crystal & symmetry & method & linear spin-splitting coefficient for holes [eV Å] \\
\hline
ordered RbIn$_{0.5}$Ga$_{0.5}$Si$_2$S$_6$ & C2/c & ML-r2SCAN with spin–orbit coupling & 0.0000 \\
Li3Y5Te7Se2 & Cmc21 & ML-r2SCAN with spin–orbit coupling & 0.1124 \\
CdZnS2 & I-42d & ML-r2SCAN with spin–orbit coupling & 0.0616 \\
KAcSiSe$_4$ & P2$_1$/m & ML-r2SCAN with spin–orbit coupling & 0.0000 \\
Rb$_2$LiYBr$_6$ & Fm$\bar{3}$m & ML-r2SCAN with spin–orbit coupling & 0.0000 \\
PuO$_2$(SeO$_3$) & P2$_1$/m & ML-r2SCAN with spin–orbit coupling & 0.0000 \\
KPaN$_2$ & R$\bar{3}$m & ML-r2SCAN with spin–orbit coupling & 0.0000 \\
OsInGa2 & Pmn21 & ML-r2SCAN with spin–orbit coupling & 0.1158 \\
C₂H₂CdClN₃S & Pbcn, orthorhombic & ML-r2SCAN with spin–orbit coupling & 0.0000 \\
Zn5O4(SO4) & P21/c & ML-r2SCAN with spin–orbit coupling & 0.0000 \\
RbNaLiBr$_3$ & P2$_1$/m & ML-r2SCAN with spin–orbit coupling & 0.0000 \\
PtO$_2$N$_2$ & R$\bar{3}$m & ML-r2SCAN with spin–orbit coupling & 0.0000 \\
MgNbOsGa & F$\bar{4}$3m & ML-r2SCAN with spin–orbit coupling & 0.1494 \\
ordered KBa$_{0.5}$Ca$_{0.5}$O$_4$ & P1 & ML-r2SCAN with spin–orbit coupling & 0.0599 \\
Pb$_3$(RaO$_3$)$_2$ & C2/m & ML-r2SCAN with spin–orbit coupling & 0.0000 \\
C$_8$Rb$_8$N$_8$O$_7$ & P$\bar{1}$ & ML-r2SCAN with spin–orbit coupling & 0.0000 \\